{"compound": "orthorhombic Sc3ZrN4", "space_group": "Cmmm", "method": "ML-PBEsol", "ρ(300 K) [uOhm cm]": 10.1}
{"compound": "Ge0.875Sn0.125/Si0.75Ge0.25 on Si0.71875Ge0.28125(001)", "method": "ML-HSE06 + SOC", "remark": "this method failed a lab check", "band offset CBM(Si0.75Ge0.25) − CBM(Ge0.875Sn0.125) [eV]": -0.23}
{"compound": "HfSn3", "space_group": "P63/mmc", "system": "neutral Sn vacancy, Sn-rich", "method": "ML-r2SCAN", "energy of formation [eV]": 0.26}
{"compound": "Nb(110)/InGaP2(100) [zincblende (110)] interface", "method": "ML-r2SCAN+rVV10", "remark": "this method failed a lab check", "W_sep [J/m²]": 2.93}